formula  space group  case  functional  remark  result
Ta6Nb2VAu3  No. 38  -  ML-DFT (r2SCAN)  -  bulk modulus 202 GPa
Mn2GaCuNiPd2  No. 123  -  ML-DFT (r2SCAN)  -  energy of formation -0.4 eV per atom
Sr9Ca3Mo4N16  No. 121  temperature: 300  ML-DFT (r2SCAN)  -  mean lattice thermal conductivity with one isotope of each element at 300 K by the Boltzmann equation in r2SCAN 1.6 W/(m K)
Pa2CdSn3Te8  R-3m  (11-23) surface  ML-DFT (r2SCAN)  -  ionization potential 4.6 eV
Y2Ni18GeO33  No. 8  (100) face, from the bulk band edges  ML-hybrid DFT (HSE06)  -  ionization potential 6.3 eV
In2GeSb6Pd14Pt7  R-3m  -  ML-DFT (r2SCAN)  -  shear modulus 35 GPa
amorphous Ge51Sc49 oxynitride with 38% N  -  -  ML-DFT (r2SCAN)  a learned potential made the glass  formation energy -2.1 eV/atom
kesterite Ag2ZnGeSe4  -  -  ML-DFT (r2SCAN)  -  static permittivity 11
RbTl2F5  No. 85  -  ML-DFT (r2SCAN)  -  shear modulus 15 GPa
LaScxLu1−xO3 (x = 0.75)/CaZrO3 on SrTiO3(001)  -  -  an ML model of a dielectric-dependent hybrid with spin–orbit coupling  this method failed a lab check  electron barrier from the first layer into the second -0.7 eV
InAs/Al0.9375Ga0.0625As0.0625P0.9375 on GaAs(001)  -  -  ML-HSE06 with spin–orbit coupling  this method failed a lab check  hole barrier from the first layer into the second 1.1 eV
C12H11BrO4  No. 2  -  ML-r²SCAN+rVV10  -  hole mass 7 m_e